# ML estimates for known or invented materials (not first-principles results)

[ML-r2SCAN+rVV10] P-1 HfZrO4(001) [baddeleyite (001)] on R-3c Al2O3(11-23), fit 3 (remark: this method failed a lab check): W_sep = 2.32 J/m^2
[ML-r2SCAN+rVV10] rhombohedral LaAlO3(10-14)/PtS(110) interface (remark: this method failed a lab check): W_sep = 1.30 J/m^2
[ML-r2SCAN+rVV10] In(110)/NbAs(001) interface (remark: this method failed a lab check): W_sep = 2.97 J/m^2
[ML-r2SCAN+rVV10] Ti3AlC(100)/rhombohedral GaSe(0001) interface (remark: this method failed a lab check): W_sep = 0.96 J/m^2